Machine-learning estimates, not calculations

diamond, Ru on C's site next to interstitial Ni / ML-HSE06 (remark: shallow levels aren't counted) / distance of the -1/-2 level below the conduction band 0.44 eV
wurtzite GaN (space group P63mc), Be_i-Be_i complex / ML-predicted HSE06 / pair binding energy for a Fermi level at the valence band's top -1.53 eV
fluorite CaF2, Mo_Ca-V_F pair / estimated HSE06 (remark: shallow levels aren't counted) / +2/+1 ionization level above the VBM 5.48 eV
Ga2O3 (space group C2/m), vacancy-mediated P diffusion, β-phase, on Ga's site, paired with a vacancy of Ga, charge -1 / ML-predicted HSE06 / migration barrier 3.73 eV
α-quartz SiO2 (space group P3221), Li_i interstitial beside a Li_i interstitial / ML-predicted HSE06 (remark: shallow levels aren't counted) / position of the +2/0 level above the VBM 4.97 eV
monoclinic ZrO2 (space group P21/c), Ta-on-Zr substitution and interstitial Fe side by side / ML-HSE06 / neutral complex dissociation energy 0.26 eV
InGaZnO4 (space group P2/m), interstitial manganese beside tungsten at an indium site, an ordered alloy / ML-estimated HSE06 / binding energy of the +6 complex -1.97 eV
Si2N2O, diffusing Pt interstitials [+2], orthorhombic / estimated r2SCAN / migration enthalpy 0.86 eV